crystal & symmetry & theory & universal anisotropy index A^U \\
\hline
BiCdSe$_{2}$Cl & Pnma, no. 62 & ML-r2SCAN & 0.42 \\
Sr$_{4}$La$_{6}$Sc$_{2}$Ir$_{3}$O$_{7}$ & Cmc2$_{1}$, no. 36 & ML-r2SCAN & 0.283 \\
Sc$_{5}$Sb$_{3}$S & P6$_{3}$/mcm, no. 193 & ML-r2SCAN & 0.084 \\
Na2Be(CO3)2 & P21/c & ML-r2SCAN & 2.09 \\
GaMoCo$_{6}$ & P$\bar{6}$m2, no. 187 & ML-r2SCAN & 0.33 \\
TaMn8 & P321 & ML-r2SCAN & 0.210 \\
AgZn$_{2}$GaS$_{4}$ & P3m1, no. 156 & ML-r2SCAN & 0.55 \\
C5H8N2O3 & P21 & ML-r2SCAN+rVV10 & 3.0 \\